Estimated by a model fitted to DFT

Calculations on the Sb2Te (0001)/GeS (100) interface with surrogate r²SCAN+rVV10 (remark: this method failed a lab check: work of separation) yield an interface separation energy of 0.32 J/m2.
Calculations on the α-W (100)/tetragonal MoO2 (100) interface with surrogate r²SCAN+rVV10 yield an interface separation energy of 3.12 J/m2.
With surrogate r²SCAN+rVV10, we obtain for the TmTl (111)/ScGe2 (010) interface an interface separation energy of 2.25 J/m2.
With surrogate r²SCAN+rVV10, we obtain for Ti(0001) on NiGe(210) (MnP structure) (remark: this method has passed no lab check, and failed one on pairs that react) a work of interfacial separation per unit area of 3.77 J/m2.
With surrogate r²SCAN+rVV10, we obtain for P21/m ZrS3(001) on F-43m GaN(110) an interface separation energy of 0.34 J/m2.
Calculations on the Cu (100)/Ti5Te4 (100) interface with surrogate r²SCAN+rVV10 yield an interface separation energy of 1.01 J/m2.
With surrogate r²SCAN+rVV10, we obtain for P21/m ZrS3(001) on P-31m SrSb2O6(10-11) an interface separation energy of 0.33 J/m2.
Calculations on the NbRh3 (100)/W2B (001) interface with surrogate r²SCAN+rVV10 yield an interface separation energy of 6.49 J/m2.
With surrogate r²SCAN+rVV10, we obtain for the TmMg (110)/HfSi2 (001) interface an interface separation energy of 2.72 J/m2.
With surrogate r²SCAN+rVV10, we obtain for the tetragonal GeO2 (101)/Ca3Ti2O7 (100) interface an interface separation energy of 1.13 J/m2.
With surrogate r²SCAN+rVV10, we obtain for the HfIr3 (110)/cubic C (100) interface (remark: this method failed a lab check: work of separation) an interface separation energy of 5.02 J/m2.
Calculations on the Ge (100)/Mg3Sb2 (0001) interface with surrogate r²SCAN+rVV10 yield an interface separation energy of 1.04 J/m2.
With surrogate r²SCAN+rVV10, we obtain for the ScPt3 (100)/Th2N2Te (101) interface (remark: this method failed a lab check: work of separation) an interface separation energy of 1.6 J/m2.
With surrogate r²SCAN+rVV10, we obtain for the Nb3B2 (100)/V3Sb (110) interface an interface separation energy of 5.69 J/m2.
Calculations on the Ru (10-10)/Ag (111) interface with surrogate r²SCAN+rVV10 yield an interface separation energy of 3.07 J/m2.
Calculations on the Au (111)/MgMoN2 (10-10) interface with surrogate r²SCAN+rVV10 (remark: this method failed a lab check: work of separation) yield an interface separation energy of 1.76 J/m2.
With surrogate r²SCAN+rVV10, we obtain for the BaO2 (001)/CuGaO2 (01-12) interface an interface separation energy of 0.55 J/m2.
Calculations on Tl (0001) on ScN (001) with surrogate r²SCAN+rVV10 (remark: this method failed its lab check) yield a work of interfacial separation per unit area of 0.67 J/m2.
Calculations on Pb(001) on MoSi2(101) (molybdenum disilicide structure) with surrogate r²SCAN+rVV10 (remark: this method has passed no lab check, and failed one on pairs that react) yield a work of interfacial separation per unit area of 1.43 J/m2.
Calculations on the WN (10-10)/ZnF2 (110) interface with surrogate r²SCAN+rVV10 (remark: this method failed a lab check: work of separation) yield an interface separation energy of 0.9 J/m2.
With surrogate r²SCAN+rVV10, we obtain for the Sb (0001)/GaP (110) interface (remark: this method failed a lab check: work of separation) an interface separation energy of 0.4 J/m2.
Calculations on the CuS2 (100)/cubic PbTiO3 (100) interface with surrogate r²SCAN+rVV10 (remark: this method failed a lab check: work of separation) yield an interface separation energy of 0.82 J/m2.
With surrogate r²SCAN+rVV10, we obtain for the CaIn2P2 (0001)/Ba3P2O8 (0001) interface an interface separation energy of 0.28 J/m2.
Calculations on C2/m Ni3Sn4(001) on P-3m1 La2O3(0001) with surrogate r²SCAN+rVV10 (remark: this method failed a lab check: work of separation) yield an interface separation energy of 0.79 J/m2.